Approximate values from a learned model for known or invented materials (not calculations).

ML-r²SCAN run on La4GeP2 (I-42d, no. 122), (102) face finished: γ_surf = 0.95 J m-2
ML-r²SCAN run on ZnRhSb4 (P4/mmm) finished: resistivity ρ at 300 K = 33.2 uOhm cm
ML-r²SCAN+rVV10 run on a-Ti0.56Zr0.22Si0.22O2 (remark: a learned potential made the glass) finished: ΔEf = -3.29 eV atom⁻¹
ML-HSE run on Bi2Si2O7 (P-1) finished: estimated bandgap = 4.61 eV
ML-r²SCAN run on OsO2/InAlP2 (110) finished: interface energy per unit area = -3.70 J m-2
ML-r²SCAN+rVV10 run on EuCd2As2 (europium cadmium arsenide) (P-3m1, no. 164) finished: modulus of elasticity in shear = 32.4 GPa
ML-RPBE run on TaNb4S4 (I4/m), (110) surface finished: DFT-RPBE OOH adsorption energy = 2.80 eV
ML-r²SCAN with hybrid band edges run on Si/a-Be2Ga2O5 interface (remark: a learned potential made the glass; this method failed a lab check) finished: conduction-edge offset (Be2Ga2O5 minus Si) = 0.55 eV
ML-r²SCAN+rVV10 run on Mo2GdRb3CO11 (P2_1/c, no. 14) finished: modulus of elasticity in shear = 19.5 GPa
ML-r²SCAN+rVV10 run on HgTeCl4 (R-3m, no. 166) finished: E_f = -0.68 eV atom⁻¹
ML-r²SCAN+rVV10 run on TiSe2/1L SnO contact finished: work per unit area to rigidly separate the interface = 0.24 J m-2
an ML model of a dielectric-dependent hybrid with spin–orbit coupling run on BaxPb1−xZrO3 (x = 0.5)/KTaO3, (001) orientation, at the in-plane lattice constant of Ba0.5Ca0.5HfO3 (remark: this method failed a lab check) finished: ΔEv (Ba0.5Pb0.5ZrO3 relative to KTaO3) = 0.52 eV
ML-r²SCAN+rVV10 run on RbAsS6 (P2_1/m, no. 11), calculated at 300 K finished: kL (no isotope scattering) = 0.44 W m-1 K-1
ML-r²SCAN+rVV10 with HSE06 band edges run on BaZnSnS4 (barium zinc tin sulfide) (Fdd2, no. 43), Sn-site Al (remark: further charges may be stable) finished: (0/-) defect level above the top of the valence band = 0.88 eV
ML-r²SCAN run on a-Nb2O5-SiO2 (43.8 mol% SiO2, balance Nb2O5) (remark: a learned potential made the glass) finished: static relative permittivity εr = 14.7
ML-r²SCAN run on CaPdGa intermetallic (P-62c, no. 190) finished: Drude plasma frequency = 3.45 eV
ML-r²SCAN+rVV10 run on Y (0001) deposited on LaScO3 (010) (remark: this method failed a lab check) finished: ideal work of separation (W_sep) = 2.43 J m-2
ML-r²SCAN run on Au5Zn4Bi intermetallic (P-4n2, no. 118) finished: Drude plasma frequency = 5.73 eV
ML-r²SCAN+rVV10 with HSE06 band edges run on ordered Hg0.5Zn0.5Se (Cm, no. 8), Se interstitial, at the chemical potential limit most favorable to the defect (remark: further charges may be stable) finished: defect formation energy with EF halfway between the VBM and CBM = 1.56 eV
ML-RPBE run on TmIr2Si (thulium iridium silicide) (Pnma, no. 62), (101) face finished: RPBE-calculated hydrogen adsorption energy ΔE_H* = -0.73 eV
ML-r²SCAN+rVV10 run on ScGe2BiP2S9 (P2_1/m, no. 11) finished: hole mass = 1.76 m_0
ML-r²SCAN+rVV10 with HSE06 band edges run on WSi2 (110)/1L BiOCl contact (remark: this method failed a lab check) finished: φBn = -0.42 eV
ML-r²SCAN with HSE06 band edges run on LiSc3Ge2O8Cl2 (C2/c), Er on Sc's site, in the growth that favours it most (remark: further charges may be stable) finished: defect formation energy with EF halfway between the VBM and CBM = 0.26 eV
ML-r²SCAN+rVV10 run on NiSi2 (111)/1L WSe2 contact finished: work per unit area to rigidly separate the interface = 0.36 J m-2
ML-r²SCAN+rVV10 with HSE06 band edges run on LaScSe3 (lanthanum scandium selenide) (C2/m, no. 12), Sc on the La site, at the chemical potential limit most favorable to the defect (remark: further charges may be stable) finished: defect formation energy with EF halfway between the VBM and CBM = 0.70 eV
ML-r²SCAN run on BaLuF5 (barium lutetium fluoride) (C2/c, no. 15), calculated at 300 K finished: kL (no isotope scattering) = 1.81 W m-1 K-1
ML-r²SCAN run on Ti2FeBe2 intermetallic (P4/mbm, no. 127), (310) face finished: work function = 4.09 eV
ML-r²SCAN run on ScCoBi intermetallic (F-43m, no. 216) finished: Drude plasma frequency = 2.85 eV
ML-r²SCAN run on La2AgPd2Ti intermetallic (Ibam, no. 72) finished: Drude plasma frequency = 2.66 eV
ML-r²SCAN run on V6Ge5 (vanadium germanide) (Ibam, no. 72), (100) face finished: work function = 4.40 eV
ML-HSE run on GeS (Pnma, no. 62), (100) face, from the bulk band edges finished: ionization potential (IP) = 5.15 eV
ML-r²SCAN+rVV10 with HSE06 band edges run on monolayer ZrS3 on Pb(111) (remark: this method failed a lab check) finished: φBn = 0.06 eV